Calculated results with some random noise added

The Y_Zr–Al_Hf complex in ordered Hf₀.₅Zr₀.₅O₂ (Pc, monoclinic) (modeled as an ordered alloy) was studied in approximate DFT-HSE06 (remark: the host may rearrange around Al_Hf–Y_Zr(0)), where its binding energy (neutral pair from neutral constituents, isolated defects minus complex) equals 1.61 eV.
The Hᵢ–La_Zr complex in zircon (ZrSiO₄) was studied in approximate DFT-HSE06, where its binding energy (La_Zr⁻ + Hᵢ⁺ -> (La_Zr–Hᵢ)⁰, isolated defects minus complex) equals 0.77 eV.
Within approximate DFT-HSE06, the Sn_Si–Se_Si complex in diamond cubic Si is found to have a binding energy (neutral pair from neutral constituents, isolated defects minus complex) of 0.29 eV.
Na on Mg's site next to a vacancy of Mg in MgO (Fm-3m) was studied in approximate DFT-HSE06, where its binding energy (Na_Mg⁻ + Vac_Mg²⁻ -> (Na_Mg–Vac_Mg)³⁻, isolated defects minus complex) equals -0.57 eV.
Within approximate DFT-HSE06, the Si_N–Si_N complex in beta-Si₃N₄ is found to have a binding energy (Si_N⁻ + Si_N⁺ -> (Si_N–Si_N)⁰, isolated defects minus complex) of 4.04 eV.
Within approximate DFT-HSE06, the Vac_Ga–Zn_Ga complex in ZB GaAs (remark: Zn_Ga–v_Ga can rearrange into a lower defect; v_Ga can rearrange into a lower defect) is found to have a binding energy (Zn_Ga⁻ + Vac_Ga³⁻ -> (Zn_Ga–Vac_Ga)⁴⁻, isolated defects minus complex) of -0.93 eV.
Be on Si's site next to O on C's site in 4H-SiC (P63mc) was studied in approximate DFT-HSE06, where its binding energy (neutral pair from neutral constituents, isolated defects minus complex) equals 6.33 eV.
Within approximate DFT-HSE06, the Vac_O–S_O complex in low quartz (SiO₂) (remark: S_O–v_O(+2) has rearranged away from the named sites; S_O–v_O(+2) may not be converged; S_O(+2) may not be converged; the host may rearrange around S_O(+2)) is found to have a binding energy (EF at the VBM, isolated defects minus complex) of -0.53 eV.
Within approximate DFT-HSE06, Ga on Zn's site next to a vacancy of Zn in InGaZnO4 (P2/m) (an ordered alloy) (remark: the host may rearrange around Ga_Zn–v_Zn(+2); a lower state of Ga_Zn–v_Zn(+2) may be missing; the host may rearrange around v_Zn(+1); a lower state of v_Zn(+1) may be missing) is found to have a binding energy (Ga_Zn⁺ + Vac_Zn⁺ -> (Ga_Zn–Vac_Zn)²⁺, isolated defects minus complex) of -0.31 eV.
Within approximate DFT-HSE06, the Vac_O–Sc_Hf complex in ferroelectric orthorhombic HfO₂ is found to have a binding energy (Sc_Hf⁻ + Vac_O²⁻ -> (Sc_Hf–Vac_O)³⁻, isolated defects minus complex) of -0.19 eV.
Within approximate DFT-HSE06, the Cu_Zn–Cl_O complex in wurtzite ZnO is found to have a binding energy (EF at the CBM, isolated defects minus complex) of 1.13 eV.
Interstitial O next to interstitial O in beta-Ga2O3 (C2/m) was studied in approximate DFT-HSE06, where its binding energy (Oᵢ²⁻ + Oᵢ⁰ -> (Oᵢ–Oᵢ)²⁻, isolated defects minus complex) equals 0.84 eV.
The Ta_Sn–Sb_Sn complex in rutile SnO₂ was studied in approximate DFT-HSE06, where its binding energy (neutral pair from neutral constituents, isolated defects minus complex) equals -0.43 eV.
The O_N–Li_Al complex in wurtzite AlN was studied in approximate DFT-HSE06, where its binding energy (Li_Al⁰ + O_N⁺ -> (Li_Al–O_N)⁺, isolated defects minus complex) equals 1.09 eV.
Within approximate DFT-HSE06, the N_O–N_O complex in θ-Al₂O₃ (C2/m, monoclinic) is found to have a binding energy (N_O⁰ + N_O⁰ -> (N_O–N_O)⁰, isolated defects minus complex) of 1.93 eV.
The Vac_In–P_In complex in ZB InP was studied in approximate DFT-HSE06 (remark: P_In–v_In can rearrange into a lower defect; v_In can rearrange into a lower defect), where its binding energy (P_In²⁺ + Vac_In³⁻ -> (P_In–Vac_In)⁻, isolated defects minus complex) equals 2.09 eV.